Surrogate-model predictions

R-3 CaPtF6(01-12) on I-42d CuAlS2(101) by estimated r2SCAN+rVV10 => work of separation (WoS) 0.9 J m⁻²